Estimates, from a fitted model

Columns: ML-estimated enthalpy of formation ΔH_f [eV/atom]; ML-estimated Debye temperature θ_D [K]; ML-estimated compression modulus [GPa]; ML-estimated room-temperature thermal conductivity [W/(m K)]
Bi2Te0.5Se2.5 [R-3m] = -0.27 177 42.3 1.0
TiB8W11 = -0.40 508 348 30
CdRhC4N7 = 0.22 307 45.4 4.3
CeSb3 = -0.75 210 59 10
YRu2 = -0.26 263 174 14
Al3Fe = -0.28 572 108 6.9
SiSeAl2 = -0.44 382 67 13
Ba0.08Pb0.92O2.16H0.32 = -1.1 264 101 1.7
K2Sb = -0.54 174 15.8 1.0
LiBrO3 = -0.74 322 30.4 1.4
BrOSb = -1.1 173 25.0 1.5
IOY = -3.0 223 37.8 3.5
Ta3Pt = -0.39 272 259 9
Sn2Al2O7 [Fd-3m] = -2.6 647 240 5.0
TlAlBr4 = -1.3 108 10.9 0.41
MgH4Br2O2 = -1.4 259 21.4 1.6